Q: What does ML-r2SCAN+U give for the (011) surface plane of Ba2ZnF6 (P21/m, no. 11)?
A: The ionisation energy is 7.16 eV.

Task: estimate the ML-r2SCAN meta-GGA result for Pd2NbAl (P4/mmm, no. 123).
Answer: E_f -0.62 eV per atom